Machine-learning estimates (not simulated directly):

amorphous SnSiO$_x$ (Sn:Si = 67:33) was studied in ML-r²SCAN+rVV10 (remark: a learned potential made the glass), where its ΔE$_f$ equals -2.08 eV atom⁻¹.